Surrogate-model predictions

I-42m Ag2ZnSnS4(001) on Pa-3 RuS2(100)
functional: ML-predicted r2SCAN+rVV10
work of separation per unit area: 0.82 J/m2

Fm-3m Ca(100) on R3m MoS2(0001)
functional: ML-predicted r2SCAN+rVV10
remark: this method failed a lab check: work of separation
work of separation per unit area: 1.36 J/m2

P63/mmc PtSb(10-11) on C2/m Y2Si2O7(110)
functional: ML-predicted r2SCAN+rVV10
remark: this method failed a lab check: work of separation
work of separation per unit area: 0.81 J/m2

R3m RbIO3(11-20) on F-43m BN(110)
functional: ML-predicted r2SCAN+rVV10
work of separation per unit area: 1.27 J/m2